ML-RPBE gives cubic Cr6GaGe(311) surface (No. 225) a RPBE ΔE_ads(*H) of -0.7 eV. ML-r²SCAN predicts that orthorhombic CaMgP2Pt2(121) surface (No. 26) has a surface formation energy of 1.0 J/m2. ML-r²SCAN predicts that orthorhombic Co4O13Sn2Ta2 (No. 20) has an estimated energy gap of 0.9 eV. ML-r²SCAN+rVV10 gives the Fe(110)/orthorhombic perovskite-structured LaGaO3(010) interface (remark: this method failed a lab check) an ideal work of separation (W_sep) of 2.7 J/m2. ML-r²SCAN gives orthorhombic CaLi3N9Si6 (No. 48) an average LTC at 300 K excluding isotope scattering, from r2SCAN Boltzmann transport calculations of 10 W/mK. ML-r²SCAN predicts that ScNi on top of β-Ga2O3(-201) has an interface energy E_int of -4.5 J/m2. ML-r²SCAN gives monoclinic Ca7LaMn7Sr (No. 12) a K0 of 25 GPa. ML-r²SCAN predicts that a-ZrO2 with a crystalline NiSi overlayer (remark: a learned potential made the glass) has a W_sep (unrelaxed) of 1.6 J/m2. ML-r²SCAN+rVV10 with HSE06 band edges gives the Cu3Au(111)/TiO2(101) (rutile type) interface an n-type barrier height of 0.4 eV. ML-r²SCAN+rVV10 with HSE06 band edges gives Ag(111) (Fm-3m) on a Zn2SiO4(21-31) (R-3) substrate (remark: this method failed a lab check) an n-type barrier height of 1.9 eV. ML-r²SCAN gives orthorhombic GaO3Rh(010) surface (No. 62) a surface formation energy of 1.7 J/m2. ML-r²SCAN predicts that the (100) surface of Zr3N4 (Pnma) has a VBM depth below vacuum of 5.6 eV. ML-r²SCAN gives a-HfSiO4 with a crystalline BiWN2 overlayer (remark: a learned potential made the glass; this method failed a lab check) an effective work function of 4.5 eV. ML-r²SCAN with HSE06 band edges predicts that the point defect H_i in monoclinic Co4O15Sc2Sr6 (No. 5) (under the most favorable growth conditions for the defect) (remark: further charges may be stable) has an E_form (EF at midgap) of 0.4 eV. ML-r²SCAN gives monoclinic B24Cr7O48Sb (No. 8) an estimated energy gap of 0.6 eV. ML-r²SCAN+rVV10 gives non-crystalline Si–Ca–Sr–B–O–N (24 at.% Si, 7.8 at.% Ca, 6.2 at.% Sr, 3.3 at.% B, 42.3 at.% O and 16.4 at.% N) (remark: a learned potential made the glass) a material density of 3.0 g/cm^3. ML-r²SCAN predicts that orthorhombic HO4SbSr (No. 62) (remark: without LO-TO splitting) has an ω_max(Γ) of 3587 cm-1. ML-r²SCAN+rVV10 gives non-crystalline SiC0.266 (2.896 g/cm3) (remark: a learned potential made the glass) an energy of formation of 0.2 eV/atom. ML-r²SCAN gives a neutral C vacancy in Hf4TiSnC4 (P63mc) (C-rich) a defect formation enthalpy ΔHf of 2.6 eV. ML-r²SCAN predicts that triclinic MgO6SrTaY (No. 2) has a modulus of elasticity in shear of 85 GPa. ML-r²SCAN gives hexagonal N3NaTh2 (No. 194) a total (electronic + ionic) dielectric constant of 28. ML-r²SCAN with HSE06's shift predicts that amorphous Hf64Ta24Zr12 oxide (remark: a learned potential made the glass; this method failed a lab check) has an estimated optical gap E_opt from Tauc extrapolation of 5.0 eV. ML-r²SCAN gives orthorhombic Cu3SeTaTe3 (No. 58) (at a temperature of 300 K) a lattice thermal conductivity without isotope scattering of 3 W/mK. ML-HSE predicts that RhPS (Pca21) has an estimated energy gap of 2.2 eV. an ML model of the study of adsorption in HSE06 (starting from r²SCAN's structures) gives tetragonal Cu2Mo3(121) surface (No. 83) a CO adsorption energy (HSE06) of -2.0 eV. ML-r²SCAN gives triclinic BiGa3Hf3LuV8 (No. 1) an estimated energy gap of 0.0 eV. ML-r²SCAN predicts that orthorhombic Ba3SSe2 (No. 71) has a total (electronic + ionic) dielectric constant of 13. ML-r²SCAN predicts that hexagonal PRu5 (No. 191) has a bulk resistivity at room temperature of 26 uOhm cm. ML-r²SCAN predicts that Ni3Ge on top of O-terminated diamond(111) has an interface energy E_int of -1.7 J/m2. ML-r²SCAN+rVV10 with HSE06 band edges gives TiSi2(010) (Cmcm) on a PbSe(110) (Fm-3m) substrate (remark: this method failed a lab check) an n-type barrier height of -0.3 eV. ML-r²SCAN predicts that KH4C2PO6 (P21) has a mh of 16 m_0. ML-r²SCAN+rVV10 with HSE06 band edges gives the WSe2(0001) (P6_3/mmc)/SrMg2As2(0001) (P-3m1) heterojunction a valence band lineup (WSe2 measured from SrMg2As2) of -0.8 eV.